Estimates, from a fitted model

Columns: ML-estimated average atomic volume [Å³/atom]; ML-estimated formation enthalpy [eV atom⁻¹]; ML-estimated bulk modulus B [GPa]; ML-estimated Debye temperature [K]; ML-estimated thermal conductivity [W/(m K)]
Y$_3$Lu$_2$Zn$_{33}$Mo$_3$Au$_4$, 16.5 -0.27 102 300 15.4
SbH15O6Br2, 11.5 -0.85 15.6 250 1.23
RbBa$_4$LiCu$_2$O$_7$, 17.3 -2.19 71 300 1.31
MnHgTeBr, 29 -0.58 24.4 120 0.84
Li$_2$HfBr$_6$ (#162), 27 -1.73 16.9 160 0.90
CaCl$_2$O$_6$, 14.9 -0.84 24.6 290 2.21
K$_2$Fe$_3$As$_4$H$_4$O$_{16}$, 12.4 -1.55 48.2 350 1.70
La$_9$C$_5$O$_5$, 19.5 -1.95 96 300 3.40
BaP$_2$H$_{11}$C$_3$FO$_7$, 10.2 -1.35 21.9 330 1.08
CdSiP$_2$O$_8$, 11.4 -2.53 83 530 2.89
Ca$_{0.35}$Sr$_{0.33}$Ba$_{0.304}$Pb$_{0.016}$F$_2$ (#225), 16.3 -4.15 64 350 1.97
Cs$_2$BiBr$_6$, 37 -1.37 11.6 110 0.281
KDyH2C2TeO9, 12.7 -1.86 42.8 300 1.13
DyMgSe$_2$ClO$_6$, 15.7 -2.09 47.5 310 1.89
Nb$_3$Ni$_3$Bi$_4$ (#220), 19.8 -0.15 99 230 3.43
LuHfMgCu$_2$Au$_2$, 17.5 -0.51 116 240 22.4
Na₂MnH₄(TeO₅)₂, 10.7 -1.46 60 400 2.12
EuRhGe, 20 -0.83 87 210 7.0
Cs$_2$Zr$_2$Hg$_3$Se$_8$, 31 -1.03 21.0 130 0.371
Ca(BeSb)$_2$, 22 -0.43 57 320 7.3
Ca$_2$Mg$_9$Sn$_5$N$_6$, 17.5 -0.66 62 350 15.9
Eu$_{0.5}$Ho$_{0.5}$Ga$_3$ (#221), 19.8 -0.55 66 250 19.0
Ba2Dy5ClO9, 16.5 -3.64 116 350 1.94
Al$_3$Dy, 19.3 -0.45 77 400 47.6